Learned estimates of DFT results for real and hypothetical materials.

We ran ML-r2SCAN with hybrid band edges on the a-Sc2Zn2O5/GaN interface (remark: a learned potential made the glass; this method failed a lab check) and found that its electron barrier is 0.70 eV.
When the a-AlSbO4/GaN interface is calculated with ML-r2SCAN with hybrid band edges (remark: a learned potential made the glass; this method failed a lab check), the electron barrier is 0.41 eV.
When the a-Ti0.8Hf0.2Se1.45N0.36/GaN interface is calculated with ML-r2SCAN with hybrid band edges (remark: a learned potential made the glass; this method failed a lab check), the electron barrier is 0.53 eV.
We ran ML-r2SCAN with hybrid band edges on the a-Ti0.7Ga0.3O1.85/Ge7Sn interface (remark: a learned potential made the glass; this method failed a lab check) and found that its electron barrier is 1.65 eV.
We ran ML-r2SCAN with hybrid band edges on the a-Mg0.7Si0.3O0.95N0.24/4H-SiC interface (remark: a learned potential made the glass; this method failed a lab check) and found that its electron barrier is 0.66 eV.
When the a-Nb0.8Ho0.2O2.3/4H-SiC interface is calculated with ML-r2SCAN with hybrid band edges (remark: a learned potential made the glass; this method failed a lab check; 4f levels left out), the electron barrier is -0.23 eV.
We ran ML-r2SCAN with hybrid band edges on the a-Ho0.8Zr0.2O1.37N0.15/GaN interface (remark: a learned potential made the glass; this method failed a lab check; 4f levels left out) and found that its electron barrier is 1.37 eV.
When the a-Y2O3/single-layer MoTe2 interface is calculated with ML-r2SCAN with hybrid band edges (remark: a learned potential made the glass; this method failed a lab check), the electron barrier is 2.77 eV.
We ran ML-r2SCAN with hybrid band edges on the a-B0.6Ti0.4O1.7/GaN interface (remark: a learned potential made the glass; this method failed a lab check) and found that its electron barrier is 1.57 eV.
We ran ML-r2SCAN with hybrid band edges on the a-Be2P2O5/4H-SiC interface (remark: a learned potential made the glass; this method failed a lab check) and found that its electron barrier is 3.32 eV.
When the a-In0.5Tm0.5O1.29N0.14/GaN interface is calculated with ML-r2SCAN with hybrid band edges (remark: a learned potential made the glass; this method failed a lab check; 4f levels left out), the electron barrier is -0.59 eV.
We ran ML-r2SCAN with hybrid band edges on the a-Lu0.5Sr0.5O0.91N0.23/GaN interface (remark: a learned potential made the glass; this method failed a lab check) and found that its electron barrier is 0.85 eV.
When the a-Al2Zn2O5/4H-SiC interface is calculated with ML-r2SCAN with hybrid band edges (remark: a learned potential made the glass; this method failed a lab check), the electron barrier is -0.48 eV.
We ran ML-r2SCAN with hybrid band edges on amorphous Sr0.7Si0.3O1.3 on 3C-SiC (remark: a learned potential made the glass; this method failed a lab check) and found that its electron barrier is 2.83 eV.
We ran ML-r2SCAN with hybrid band edges on the a-Si0.5Ti0.5O1.71N0.19/4H-SiC interface (remark: a learned potential made the glass; this method failed a lab check) and found that its electron barrier is 0.48 eV.
We ran ML-r2SCAN with hybrid band edges on the a-BaO/GaSb interface (remark: a learned potential made the glass; this method failed a lab check) and found that its electron barrier is 1.24 eV.